crystal; space group; functional; ZPE [meV atom⁻¹]
Ba3Fe2O6; R-3c; ML-r²SCAN; 49.5
BaMg2Sb2; P-3m1; ML-r²SCAN+rVV10; 26.5